The numbers that follow are not calculations or measurements: all are machine-learned estimates of what the specified method would give. Some random noise has been added.

Applied to the Re(0001)/β-silicon nitride-type Si3N4(0001) stack with 10.0 atoms of H per square nanometre between the layers (remark: this method failed its lab check), ML-estimated r2SCAN+rVV10 gives the work of separation (relaxed, with the impurity staying on whichever surface gives the lower energy) as 1.9 J/m².
System: molybdenum disilicide-type WSi2(101) covered first with 0.95 ML of C and then with W(110) (remark: this method has passed no lab check, and failed one on pairs that react); functional: ML-estimated r2SCAN+rVV10; separation energy per unit area (after relaxation, impurity kept on the side that minimizes the energy): 3.00 J/m2.
The entry for the Cr(110)/anti-CdI2-type Ta2C(01-11) stack with N at a dose of 5.7e14 cm^-2 between the layers (remark: this method has passed no lab check, and failed one on pairs that react) records the ML-estimated r2SCAN+rVV10 relaxed work of separation as 3.2 J/m².
Turning to the Cu3Au(111)/CrB-type VB(101) junction incorporating C at a coverage of 0.17 ML (remark: this method has passed no lab check, and failed one on pairs that react), the ML-estimated r2SCAN+rVV10 relaxed separation energy per unit area amounts to 2.9 J/m2.
Property: relaxed separation energy per unit area; system: Ag(001) on tetragonal zirconia-type ZrO2(001) with B at 13.9 atoms per nm² between them (remark: this method failed a lab check: a work of adhesion's change between two substrates); ML-estimated r2SCAN+rVV10 value: 1.2 J/m².
